{"compound": "YGa/diamond (111) interface", "method": "ML-DFT-r2SCAN", "energy per unit interface area [J m⁻²]": 2.83}
{"compound": "Ta2C on CdS(10-10)", "method": "ML-DFT-r2SCAN", "energy per unit interface area [J m⁻²]": 0.50}
{"compound": "TaRh3/diamond (111) interface", "method": "ML-DFT-r2SCAN", "energy per unit interface area [J m⁻²]": 3.83}
{"compound": "IrGa/SiGe (110) interface", "method": "ML-DFT-r2SCAN", "energy per unit interface area [J m⁻²]": 0.21}
{"compound": "Pb on diamond(111)", "method": "ML-DFT-r2SCAN", "energy per unit interface area [J m⁻²]": 3.87}
{"compound": "Zr2Ag/ZnTe (001) interface", "method": "ML-DFT-r2SCAN", "energy per unit interface area [J m⁻²]": -0.10}
{"compound": "Be/AlGaAs2 (001) interface", "method": "ML-DFT-r2SCAN", "energy per unit interface area [J m⁻²]": 1.64}
{"compound": "LaIr2/InAs (001) interface", "method": "ML-DFT-r2SCAN", "energy per unit interface area [J m⁻²]": 0.11}